Task: estimate the ML-r²SCAN+rVV10 result for hexagonal PtSb(10-10)/orthorhombic V2B3(010).
Answer: contact potential 0.58 eV

Q: What does ML-r²SCAN+rVV10 give for hexagonal WC(10-11)/tetragonal NbP(001)?
A: The contact potential is 0.00 eV.

Q: What does ML-r²SCAN+rVV10 give for Fm-3m PtSn2(111) on I4/mcm TiSb2(110)?
A: The contact potential is -0.43 eV.

Task: estimate the ML-r²SCAN+rVV10 result for cubic NbC(100)/CsCl-type TmTl(110).
Answer: contact potential -0.12 eV

Task: estimate the ML-r²SCAN+rVV10 result for orthorhombic CaAg(010)/orthorhombic PtSi(101).
Answer: contact potential -2.37 eV

Q: What does ML-r²SCAN+rVV10 give for fcc Rh(111)/cubic ZrC(100)?
A: The contact potential is 1.12 eV.

Q: What does ML-r²SCAN+rVV10 give for P63/mmc Ta4AlC3(0001) on Im-3m Ta(110), fit 2?
A: The contact potential is -0.12 eV.

Task: estimate the ML-r²SCAN+rVV10 result for P63/mmc Ru(0001) on P63/mmc Nb2AlC(0001).
Answer: contact potential 0.30 eV

Task: estimate the ML-r²SCAN+rVV10 result for hexagonal TaS2(0001)/hexagonal Pt(0001).
Answer: contact potential 0.27 eV

Task: estimate the ML-r²SCAN+rVV10 result for tetragonal Pd4S(110)/MAX-phase Zr2InN(0001).
Answer: contact potential 0.23 eV

Task: estimate the ML-r²SCAN+rVV10 result for cubic Ca(100)/fcc Pt(100), fit 4.
Answer: contact potential -2.90 eV

Q: What does ML-r²SCAN+rVV10 give for Im-3m Li(100) on P4/nmm ZrSiS(001), fit 2?
A: The contact potential is -1.75 eV.

Q: What does ML-r²SCAN+rVV10 give for P213 CoSi(100) on Imm2 Cu2GeTe3(101)?
A: The contact potential is 0.06 eV.

Task: estimate the ML-r²SCAN+rVV10 result for cubic Ca(110)/tetragonal ZrSiS(001).
Answer: contact potential -1.81 eV

Task: estimate the ML-r²SCAN+rVV10 result for bcc Li(110)/hexagonal NbSe2(0001).
Answer: contact potential -2.56 eV

Q: What does ML-r²SCAN+rVV10 give for tetragonal Ba2Nb5O9(001)/pyrite-type CuS2(100)?
A: The contact potential is -2.87 eV.

Q: What does ML-r²SCAN+rVV10 give for Cmcm BaPd(010) on P4/mmm Ba2Nb5O9(001)?
A: The contact potential is -0.94 eV.

Q: What does ML-r²SCAN+rVV10 give for P63/mmc Ru2B3(10-10) on P21/m ZrTe3(10-1), fit 4?
A: The contact potential is 0.43 eV.

Q: What does ML-r²SCAN+rVV10 give for orthorhombic PtSi(011)/tetragonal HfH2(101)?
A: The contact potential is 1.27 eV.

Q: What does ML-r²SCAN+rVV10 give for CsCl-type YbIn(100)/hexagonal CrSb(10-10), fit 2?
A: The contact potential is -1.68 eV.

Q: What does ML-r²SCAN+rVV10 give for hexagonal Pt2B(0001)/bcc W(110)?
A: The contact potential is 0.44 eV.

Task: estimate the ML-r²SCAN+rVV10 result for cubic ScPd3(111)/hexagonal ZrNi3(0001).
Answer: contact potential -0.22 eV

Q: What does ML-r²SCAN+rVV10 give for hexagonal Zn(0001)/hexagonal NiSb(10-10)?
A: The contact potential is -0.50 eV.

Q: What does ML-r²SCAN+rVV10 give for orthorhombic Pd3B(001)/cubic V3Sn(100)?
A: The contact potential is 1.18 eV.